Learned estimates of DFT results for materials that may not exist (not calculations).

At the ML-DFT-r2SCAN level, CdMg₂S₃(120) (Pccm) shows an ionization potential of 6.49 eV.

According to ML-DFT-r2SCAN, AlBe₂CN(10-13) (P6₃/mmc) has an ionization potential of 3.95 eV.